Estimated by a model fitted to DFT

compound & functional & remark & work of separation [J/m²] \\
\hline
tetragonal WB(112) covered by cubic TaIr$_{3}$(100) & surrogate r2SCAN+rVV10 & - & 5.34 \\
hexagonal MgB$_{2}$(10-11) covered by α-Al(100) & surrogate r2SCAN+rVV10 & - & 2.2 \\
tetragonal Sn(110) covered by monoclinic Sr$_{2}$Ru$_{3}$O$_{10}$(100) & surrogate r2SCAN+rVV10 & - & 1.48 \\
rhombohedral GeTe(11-20) covered by tetragonal TaAs(001) & surrogate r2SCAN+rVV10 & this method failed a lab check: work of separation & 2.67 \\
P63/mmc Mo2GaC(0001) on Fm-3m HfB12(100) & surrogate r2SCAN+rVV10 & - & 5.21 \\
spinel Mg$_{2}$GeO$_{4}$(111) covered by hexagonal MoN(11-20) & surrogate r2SCAN+rVV10 & this method failed a lab check: work of separation & 2.75 \\
cubic Mg$_{3}$NF$_{3}$(100) covered by hexagonal NdGa$_{2}$(10-12) & surrogate r2SCAN+rVV10 & this method failed a lab check: work of separation & 1.21 \\
InSe(0001) (P6$_{3}$/mmc) covered by hexagonal PbI$_{2}$(0001) & surrogate r2SCAN+rVV10 & - & 0.17 \\
paraelectric BaAl$_{2}$O$_{4}$(0001) covered by pyrite-type PdSb$_{2}$(111) & surrogate r2SCAN+rVV10 & this method failed a lab check: work of separation & 0.88 \\
P-3m1 La2O3(0001) on R-3m TlBiTe2(0001) & surrogate r2SCAN+rVV10 & - & 0.22 \\
rhombohedral NaTmS$_{2}$(10-14) covered by fcc Cu(111) & surrogate r2SCAN+rVV10 & this method failed a lab check: work of separation & 1.18 \\
trigonal Ti$_{3}$O(0001) covered by orthorhombic V$_{2}$C(010) & surrogate r2SCAN+rVV10 & - & 5.01 \\
hexagonal Tb(0001) covered by L12 VIr$_{3}$(111) & surrogate r2SCAN+rVV10 & - & 4.13 \\
P63mc ZnS(0001)A [4H polytype] on R-3 BiI3(0001) & surrogate r2SCAN+rVV10 & - & 0.55 \\
pyrite-type RuTe$_{2}$(100) covered by cubic ZrRu(100) & surrogate r2SCAN+rVV10 & this method failed a lab check: work of separation & 2.88 \\
monoclinic Li$_{3}$TaO$_{4}$(001) covered by cubic ScSb(100) & surrogate r2SCAN+rVV10 & this method failed a lab check: work of separation & 1.09 \\
Pd(111)/wurtzite-structured GaN(10−10) interface & surrogate r2SCAN+rVV10 & this method failed its lab check & 2.37 \\
orthorhombic LaOS(111) covered by cubic FeCo(110) & surrogate r2SCAN+rVV10 & this method failed a lab check: work of separation & 1.35 \\
Cmcm TiSi2(010) on Pbca HfO2(001) & surrogate r2SCAN+rVV10 & this method failed a lab check: work of separation & 2.22 \\
Ni(001) on CaTiO3(100) (orthorhombic perovskite structure) & surrogate r2SCAN+rVV10 & this method failed a lab check: a work of adhesion's change between two substrates & 1.51 \\
P-3m1 Sc2C(0001) on I4/mmm VNi3(001) & surrogate r2SCAN+rVV10 & - & 3.75 \\
cadmium sulfide (11$\bar{2}$0) (P6$_3$mc) with a cesium hexachloroplatinate (110) (Fm$\bar{3}$m) overlayer & surrogate r2SCAN+rVV10 & - & 0.18 \\
P-3m1 BaMg2Sb2(0001) on Pnma SnSe(100) & surrogate r2SCAN+rVV10 & - & 0.6 \\
L12 HfIr$_{3}$(100) covered by hexagonal VB$_{2}$(10-12) & surrogate r2SCAN+rVV10 & - & 5.54 \\
P4/mmm TiAl(110) on P63/mmc CuAlO2(10-10) & surrogate r2SCAN+rVV10 & this method failed a lab check: work of separation & 1.69 \\
cubic C(100) covered by trigonal ZrTe$_{2}$(0001) & surrogate r2SCAN+rVV10 & this method failed a lab check: work of separation & 0.62 \\
face-centered cubic Ag(100) covered by hexagonal C(0001) & surrogate r2SCAN+rVV10 & - & 0.45 \\
hexagonal AcCl$_{3}$(10-10) covered by face-centered cubic Ni(111) & surrogate r2SCAN+rVV10 & this method failed a lab check: work of separation & 0.66 \\
Fd-3m Gd2Ti2O7(110) on Pnma P2O5(100) & surrogate r2SCAN+rVV10 & - & 0.61 \\
P4/mmm TiAl(001) on I4/mcm TiSb2(112) & surrogate r2SCAN+rVV10 & - & 3.28 \\
cubic LaTe(100) covered by hexagonal Zr(0001) & surrogate r2SCAN+rVV10 & - & 1.75 \\
TiO$_{2}$(110) (P4$_{2}$/mnm) covered by L12 ScRh$_{3}$(111) & surrogate r2SCAN+rVV10 & this method failed a lab check: work of separation & 1.58 \\